Estimates from a network trained on simulations (not first-principles results).

Calculations on amorphous PbSiOx (Pb:Si = 94:6) with ML-r²SCAN+rVV10 (remark: a learned potential made the glass) yield a bond length (mean) of 2.285 Å.

With ML-r²SCAN+rVV10, we obtain for amorphous P-Sr-O-N (cation ratio P:Sr = 72:28, N/(N+O) = 0.09) (remark: a learned potential made the glass) a bond length (mean) of 1.999 Å.

Calculations on amorphous Si₀.₆Al₀.₂₉B₀.₁₁Ox with ML-r²SCAN+rVV10 (remark: a learned potential made the glass) yield a bond length (mean) of 1.640 Å.

Calculations on amorphous LaPOx (La:P = 90:10) with ML-r²SCAN+rVV10 (remark: a learned potential made the glass) yield a bond length (mean) of 2.415 Å.

With ML-r²SCAN+rVV10, we obtain for amorphous Ge–P–Se (15 at.% Ge, 10 at.% P and 75 at.% Se) (remark: a learned potential made the glass) a bond length (mean) of 2.349 Å.

Calculations on amorphous In–As–Te (9 at.% In, 46 at.% As and 45 at.% Te) with ML-r²SCAN+rVV10 (remark: a learned potential made the glass) yield a bond length (mean) of 2.670 Å.

With ML-r²SCAN+rVV10, we obtain for amorphous Sb–Se–S (31 at.% Sb, 25 at.% Se and 44 at.% S) (remark: a learned potential made the glass) a bond length (mean) of 2.490 Å.

Calculations on amorphous Zr₀.₄₇Ta₀.₂₇Hf₀.₁₄Si₀.₁₂Ox with ML-r²SCAN+rVV10 (remark: a learned potential made the glass) yield a bond length (mean) of 2.045 Å.

With ML-r²SCAN+rVV10, we obtain for amorphous Sn₀.₇₄Al₀.₁₆Zn₀.₁Ox (remark: a learned potential made the glass) a bond length (mean) of 2.029 Å.

Calculations on amorphous Bi–Ge–As–Se (22 at.% Bi, 17 at.% Ge, 7 at.% As and 54 at.% Se) with ML-r²SCAN+rVV10 (remark: a learned potential made the glass) yield a bond length (mean) of 2.543 Å.

Calculations on amorphous Al–H (84 at.% Al and 16 at.% H, ρ = 2.402 g/cm³) with ML-r²SCAN+rVV10 (remark: a learned potential made the glass) yield a bond length (mean) of 2.319 Å.

Calculations on amorphous Si6As80Se14 with ML-r²SCAN+rVV10 (remark: a learned potential made the glass) yield a bond length (mean) of 2.449 Å.

Calculations on amorphous Y₀.₅₂Ta₀.₂₁Nb₀.₂₁Sc₀.₀₆Ox with ML-r²SCAN+rVV10 (remark: a learned potential made the glass) yield a bond length (mean) of 2.173 Å.

With ML-r²SCAN+rVV10, we obtain for amorphous Ge–Si–Se (13 at.% Ge, 27 at.% Si and 60 at.% Se) (remark: a learned potential made the glass) a bond length (mean) of 2.350 Å.

Calculations on amorphous AlHfOx (Al:Hf = 83:17) with ML-r²SCAN+rVV10 (remark: a learned potential made the glass) yield a bond length (mean) of 1.878 Å.

Calculations on amorphous Zn34Mg33C25In8 oxide with ML-r²SCAN+rVV10 (remark: a learned potential made the glass) yield a bond length (mean) of 1.917 Å.

With ML-r²SCAN+rVV10, we obtain for amorphous Ge–Sb–Se–S (2 at.% Ge, 9 at.% Sb, 4 at.% Se and 85 at.% S) (remark: a learned potential made the glass) a bond length (mean) of 2.202 Å.

With ML-r²SCAN+rVV10, we obtain for amorphous Ta-Al-O-N (cation ratio Ta:Al = 82:18, N/(N+O) = 0.34) (remark: a learned potential made the glass) a bond length (mean) of 1.988 Å.

With ML-r²SCAN+rVV10, we obtain for amorphous Ge69Sn20Ta11 oxide (remark: a learned potential made the glass) a bond length (mean) of 1.851 Å.

Calculations on amorphous Ni–Ti–Cu (42 at.% Ni, 41 at.% Ti and 17 at.% Cu) with ML-r²SCAN (remark: a learned potential made the glass) yield a bond length (mean) of 2.655 Å.

Calculations on amorphous tin indium gallium oxide (Sn₀.₄In₀.₃₇Ga₀.₂₃O₁.₇) with ML-r²SCAN+rVV10 (remark: a learned potential made the glass) yield a bond length (mean) of 2.070 Å.

Calculations on amorphous Si-W-Zr-O-N (cation ratio Si:W:Zr = 68:20:12, N/(N+O) = 0.49) with ML-r²SCAN+rVV10 (remark: a learned potential made the glass) yield a bond length (mean) of 1.857 Å.

Calculations on amorphous Fe–Ge–B (66 at.% Fe, 4 at.% Ge and 30 at.% B) with ML-r²SCAN (remark: a learned potential made the glass) yield a bond length (mean) of 2.411 Å.

Calculations on amorphous In–Si–Sb–Se (53 at.% In, 16 at.% Si, 19 at.% Sb and 12 at.% Se) with ML-r²SCAN+rVV10 (remark: a learned potential made the glass) yield a bond length (mean) of 2.790 Å.